Predictions of a model fitted to DFT (not first-principles results).

## NCl7F10 [P3m1, No. 156]
ML-r2SCAN results
electron band mass: 3.0 m_0

## (001)-oriented LaPd2Cu surface [Pnma, No. 62]
ML-r2SCAN results
work function φ: 3.55 eV

## hexagonal Ti3Al(0001)/rhombohedral AlF3(0001) stack, coincidence cell 2
ML-r²SCAN+rVV10 with HSE06 band edges results
remark: this method failed a lab check
barrier height Φ_Bn: 2.99 eV

## (110)-oriented potassium tetrachlorozincate surface [Pnma, No. 62], from the bulk band edges
ML-r2SCAN results
IP: 7.47 eV

## amorphous Al66Si19Ni8Hf7 oxide
ML-r²SCAN+rVV10 results
remark: a learned potential made the glass
mass density: 3.70 g/cm³

## calcium metaantimonate [P-31m, No. 162], vanadium-for-Sb substitution
ML-r²SCAN with HSE06 band edges results
remark: further charges may be stable
transition level ε(+/0) measured from the VBM: 1.15 eV

## La-doped Ir at 750 K
ML-r2SCAN results
ΔG_seg (bulk → GB): -2.19 eV

## Y3Pd4Sn [Pm, No. 6]
ML-r2SCAN results
formation energy per atom: -0.93 eV atom⁻¹

## BaMg4Ag4 [I4/m, No. 87]
ML-r2SCAN results
estimated band gap: 0.00 eV

## Mo [Im-3m], dilute Zn solute
ML-r2SCAN results
solution energy relative to the elemental solute: 0.47 eV

## Cs12SbTe4RuS15 [P21/c, No. 14]
ML-r2SCAN results
remark: without LO-TO splitting
highest Γ-point phonon frequency: 419 cm^-1

## K2Pt2V [Immm, No. 71]
ML-r2SCAN results
formation energy per atom: -0.23 eV atom⁻¹

## europium(III) chloride [P21/m, No. 11], at 300 K
ML-r²SCAN+rVV10 results
κ_lat without phonon-isotope scattering: 1.81 W/(m K)

## ML MoSe2/Ti3C2Cl2 interface
ML-r²SCAN+rVV10 results
unrelaxed work of adhesion: 0.28 J/m²

## (10-10)-oriented AgGe surface [P63/mmc, No. 194]
ML-r2SCAN results
E_ad of H using r²SCAN: 0.18 eV

## (110)-oriented Sr2CdBiSb surface [Cmc21, No. 36]
ML-r²SCAN+rVV10 results
surface formation energy: 0.69 J/m²